Machine-learning estimates, not calculations

monoclinic hafnium dioxide [P21/c, #14], N interstitial complexed with I substituting for O; surrogate HSE06 hybrid DFT (remark: shallow levels aren't counted); (0/−2) level relative to the valence band maximum: 3.41 eV